Q: What does ML-r2SCAN give for La3Si2O8Cl in C2/c (remark: without LO-TO splitting)?
A: The maximum zone-center phonon frequency (no LO-TO splitting) is 1002 cm^-1.

Task: estimate the ML-r2SCAN result for Tl4In8Sn3Te19 in C2.
Answer: electronic part of the relative permittivity at the r²SCAN level 10.3

Task: estimate the ML-RPBE result for the (100) surface of ZnCo2O4 in Fd-3m.
Answer: DFT (RPBE) adsorption energy for C* 3.23 eV

Task: estimate the ML-r²SCAN+rVV10 with HSE06 band edges result for PtS2 monolayer on an As(0001) electrode (remark: this method failed a lab check).
Answer: electron Schottky barrier 0.43 eV